Machine-learning estimates, not calculations

* monoclinic HfO2, I on O's site next to K on Hf's site: estimated HSE06 Fermi-level-dependent binding energy at mid-gap 1.73 eV